Estimates from a network trained on simulations for possibly hypothetical materials (not first-principles results):

| Formula | Space group | Functional | Remark | Minimum lattice contribution to the thermal conductivity [W/mK] |
|---|---|---|---|---|
| Y2TiGa2 | C2/m | ML-r2SCAN | probably metallic, and in good metals electrons carry most of the heat | 0.736 |
| UOs8Al4 | I4/mmm | ML-r2SCAN | probably metallic, and in good metals electrons carry most of the heat | 0.94 |
| SrAl4O6 | P-31c | ML-r2SCAN | - | 1.70 |
| Sr4ZrSc12Ni7 | P-62m | ML-r2SCAN | probably metallic, and in good metals electrons carry most of the heat | 0.581 |